Neither calculated nor measured, every value below is a machine-learned model's estimate of what the named method would find. Some random noise has been added.

According to surrogate HSE06, the neutral binding energy (referenced to the two isolated neutral defects, positive if pairing is favoured) for the nearest-neighbour pair of the F_O substitutional defect and one Te atom in place of a host O atom in MgO (Fm-3m) equals about 0.1 eV.
According to surrogate HSE06, the binding energy of the added interstitial for the Au interstitial added to a vacancy whose nearest neighbours include two Sn in Ge (Fd-3m) (remark: all defects neutral) equals about 3.7 eV.
Evaluating the solute segregation energy (energy with the dopant at its preferred interface site less that with it in the semiconductor) for substitutional Bi at the Si(110) face beneath a layer of ZrSi2 (remark: an idealized interface) with surrogate r2SCAN gives -1.4 eV.
Our surrogate r2SCAN+rVV10 estimate of the relaxed work of separation (cost per unit area of detaching the film, with the impurity on the more favourable face) for Ga(010) on Sr-ended SrVO3(001) (cubic perovskite structure) with 1.12 ML of H where the two meet (remark: this method has passed no lab check, and failed one on pairs that react) is about 0.58 J/m2.
For the Cu(111)/B-ended MgB2(10-14) (aluminium diboride structure) boundary decorated with 3.9 Cl atoms per square nanometre (remark: this method has passed no lab check, and failed one on pairs that react), surrogate r2SCAN+rVV10 gives the work of separation after relaxation as about 1.4 J/m2.
[surrogate r2SCAN] The segregation energy (negative when the best interface site is more stable than a site inside the semiconductor) for the S_Si substitutional defect at the buried interface of Fe3Si-covered Si(111) (remark: an idealized interface) is -2.18 eV.
If you need the defect-pair binding energy for the Ag_In substitutional defect as a nearest neighbour of substitutional Na on the Zn site in crystalline InGaZnO4, with Ga and Zn ordered in rows (remark: all defects neutral), surrogate HSE06 gives 0.34 eV.
The value we adopt for the surrogate r2SCAN work of separation of Bi(0001) in contact with MoN-ended MoN(11-20) (δ-MoN structure) across an interface containing Cl at a dose of 9.0e14 cm^-2 (remark: not checked against measurements) is 0.3 J/m2.
The trapping energy (energy released when the neutral cluster binds one more neutral interstitial) that surrogate HSE06 assigns to the complex formed when one S atom in an interstitial position joins a single SeV defect in Ge is 3.44 eV.
We consider C at an interstitial site with the Au_Hf substitutional defect as its nearest neighbour in polar orthorhombic HfO2, for which the surrogate HSE06 neutral-state binding energy is about 3.5 eV.
In this work, the work of separation for the Cu(001)/baddeleyite-type HfO2(-111) interface after the addition of an amount of Cl equivalent to 0.71 ML (remark: not checked against measurements) at the surrogate r2SCAN level is about 0.47 J/m².
System: Ge (Fd-3m) containing Hf at an interstitial site and Mg on the Ge sublattice as nearest neighbours; functional: surrogate HSE06; binding energy (cost of moving the two defects far apart, all species neutral): about 2.1 eV.
Surrogate HSE06 puts the incremental interstitial binding energy for a vacancy decorated with one B on adjacent substitutional sites in Ge (Fd-3m) with the Ru_i defect attached (remark: all defects neutral) at 4.6 eV.
